# Properties predicted by machine learning for possibly hypothetical materials (not first-principles results)

Crystal & Space group & Case & Theory & Result \\
\hline
Mn7Se8 & Fm-3m & (110) surface & ML-RPBE & RPBE ΔE$_{ads}$(*N) 1.35 eV \\
LaSr3In4 & Pmma & - & ML-r2SCAN & estimated E$_{gap}$ 0.00 eV \\
RbCeBr5 & C2/c & - & ML-r²SCAN+rVV10 & estimated E$_{gap}$ 1.21 eV \\
Ti2Ta2N2Au & P63/mmc & (0001) surface & ML-r2SCAN & work function Φ 4.34 eV \\